Neural-network predictions for possibly hypothetical materials (not calculations):

Calculations on a Zr2Cu/Ge(110) Schottky junction with ML-r2SCAN with HSE06 band edges (remark: this method failed a lab check) yield an Ec − EF at the interface of 0.6 eV.

With ML-r2SCAN with HSE06 band edges, we obtain for a MoPt2Si3/H-terminated diamond(111) Schottky junction (remark: this method failed a lab check) an Ec − EF at the interface of 4.8 eV.

Calculations on a Zr3Ir/4H-SiC(0001) Schottky junction with ML-r2SCAN with HSE06 band edges (remark: this method failed a lab check) yield an Ec − EF at the interface of 0.9 eV.

Calculations on LaC2 on Ge(001) with ML-r2SCAN with HSE06 band edges (remark: this method failed a lab check) yield an Ec − EF at the interface of 0.3 eV.

With ML-r2SCAN with HSE06 band edges, we obtain for Nb3Ir on AlGaN2(000-1) (remark: this method failed a lab check) an Ec − EF at the interface of 1.8 eV.

With ML-r2SCAN with HSE06 band edges, we obtain for a Zr3Si2/GaN(0001) Schottky junction (remark: this method failed a lab check) an Ec − EF at the interface of 0.4 eV.

Calculations on a Ta2Ni/CdS(10-10) Schottky junction with ML-r2SCAN with HSE06 band edges (remark: this method failed a lab check) yield an Ec − EF at the interface of 0.1 eV.

With ML-r2SCAN with HSE06 band edges, we obtain for Sc on Ge(001) (remark: this method failed a lab check) an Ec − EF at the interface of 0.2 eV.

Calculations on a Ni2In3/ZnTe(110) Schottky junction with ML-r2SCAN with HSE06 band edges (remark: this method failed a lab check) yield an Ec − EF at the interface of 1.2 eV.

Calculations on a FeNi3/Ge(001) Schottky junction with ML-r2SCAN with HSE06 band edges (remark: this method failed a lab check) yield an Ec − EF at the interface of 0.6 eV.

Calculations on a ScB2/c-BN(110) Schottky junction with ML-r2SCAN with HSE06 band edges (remark: this method failed a lab check) yield an Ec − EF at the interface of 3.0 eV.

With ML-r2SCAN with HSE06 band edges, we obtain for a HfRh/F-terminated diamond(001) Schottky junction (remark: this method failed a lab check) an Ec − EF at the interface of 0.6 eV.

Calculations on a La4Rh3/β-Ga2O3(-201) Schottky junction with ML-r2SCAN with HSE06 band edges (remark: this method failed a lab check) yield an Ec − EF at the interface of -0.2 eV.

Calculations on a LaGa2/AlGaN2(10-10) Schottky junction with ML-r2SCAN with HSE06 band edges (remark: this method failed a lab check) yield an Ec − EF at the interface of 1.8 eV.

With ML-r2SCAN with HSE06 band edges, we obtain for Y5Si3 on H-terminated diamond(110) (remark: this method failed a lab check) an Ec − EF at the interface of 4.1 eV.

With ML-r2SCAN with HSE06 band edges, we obtain for a Na/β-Ga2O3(-201) Schottky junction (remark: this method failed a lab check) an Ec − EF at the interface of -0.1 eV.

With ML-r2SCAN with HSE06 band edges, we obtain for an ErAs/AlGaN2(0001) Schottky junction (remark: this method failed a lab check; 4f levels left out) an Ec − EF at the interface of 1.4 eV.

Calculations on a NbNi3/GaN(0001) Schottky junction with ML-r2SCAN with HSE06 band edges (remark: this method failed a lab check) yield an Ec − EF at the interface of 1.0 eV.

With ML-r2SCAN with HSE06 band edges, we obtain for a Pt2Te3/GaN(000-1) Schottky junction (remark: this method failed a lab check) an Ec − EF at the interface of 2.5 eV.

With ML-r2SCAN with HSE06 band edges, we obtain for an ErPt2/ZnO(0001) Schottky junction (remark: this method failed a lab check; 4f levels left out) an Ec − EF at the interface of -0.5 eV.

Calculations on a Pt2Ge/AlN(0001) Schottky junction with ML-r2SCAN with HSE06 band edges (remark: this method failed a lab check) yield an Ec − EF at the interface of 3.1 eV.

With ML-r2SCAN with HSE06 band edges, we obtain for VGe2 on Si(110), with segregated Au (remark: this method failed a lab check) an Ec − EF at the interface of 0.6 eV.

With ML-r2SCAN with HSE06 band edges, we obtain for Mg2Au on H-terminated diamond(001) (remark: this method failed a lab check) an Ec − EF at the interface of 4.6 eV.

Calculations on a Hf/3C-SiC(001) Schottky junction with ML-r2SCAN with HSE06 band edges (remark: this method failed a lab check) yield an Ec − EF at the interface of 0.3 eV.

Calculations on a LaIr5/ZnTe(110) Schottky junction with ML-r2SCAN with HSE06 band edges (remark: this method failed a lab check) yield an Ec − EF at the interface of 0.9 eV.

Calculations on a LaPt5/β-Ga2O3(010) Schottky junction with ML-r2SCAN with HSE06 band edges (remark: this method failed a lab check) yield an Ec − EF at the interface of 0.8 eV.

Calculations on a WN/Ga2AsSb(001) Schottky junction with ML-r2SCAN with HSE06 band edges (remark: this method failed a lab check) yield an Ec − EF at the interface of 0.0 eV.

With ML-r2SCAN with HSE06 band edges, we obtain for a Mo3Si/GaSb(110) Schottky junction (remark: this method failed a lab check) an Ec − EF at the interface of 0.3 eV.

Calculations on a VPd3/Si(110) Schottky junction with ML-r2SCAN with HSE06 band edges (remark: this method failed a lab check) yield an Ec − EF at the interface of 0.6 eV.

Calculations on a Zr3Cu4Si2/Ge(111) Schottky junction with ML-r2SCAN with HSE06 band edges (remark: this method failed a lab check) yield an Ec − EF at the interface of 0.5 eV.

With ML-r2SCAN with HSE06 band edges, we obtain for VRh on 6H-SiC(0001) (remark: this method failed a lab check) an Ec − EF at the interface of 1.1 eV.

With ML-r2SCAN with HSE06 band edges, we obtain for a Hf3Rh5/GaAs(001) Schottky junction (remark: this method failed a lab check) an Ec − EF at the interface of 0.6 eV.